# Learned estimates of DFT results for real and hypothetical materials

1. Sc21Ge43Te27S9 glass: ML-r2SCAN+rVV10 (remark: a learned potential made the glass) formation energy per atom (E_form) -0.4 eV/atom
2. cubic Fe (iron) [Im-3m], niobium dissolved at low concentration: ML-DFT-r2SCAN heat of solution with respect to the pure elemental solute 0.2 eV